Neural-network predictions for known or invented materials (not simulated directly):

When the (100) surface plane of orthorhombic MgBe2Cd2Te2Se3 (space group Cmc21) is calculated with ML-r2SCAN+rVV10, the E_surf is 0.44 J/m2.
We ran ML-r2SCAN with HSE06 band edges on Sc3CoC4 in contact with O-terminated diamond(100) (remark: this method failed a lab check) and found that its electron Schottky barrier is 3.64 eV.
When amorphous Mg48W33Y13Zr6 oxide is calculated with ML-r²SCAN (remark: a learned potential made the glass), the static relative permittivity is 13.1.
We ran ML-r²SCAN on orthorhombic Hf2ZrGeN (space group Cmcm) and found that its estimated band gap E_g is 0.00 eV.
When the (001) surface plane of monoclinic K3TlSc2S6 (space group C2/m) is calculated with ML-r²SCAN, the E_surf is 0.44 J/m2.
When amorphous GaMgTaAlOxNy (Ga:Mg:Ta:Al = 31:27:26:16, O:N = 60:40) is calculated with an ML model of a learned potential, the density is 5.27 g/cm³.
When the (110) surface of NbCuSi (space group P4/nmm) is calculated with ML-r²SCAN, the E_ads(O) from r2SCAN is -1.46 eV.
When NbPt2 in contact with Ga2AsP(001) is calculated with ML-r2SCAN with HSE06 band edges (remark: this method failed a lab check), the electron Schottky barrier is 1.04 eV.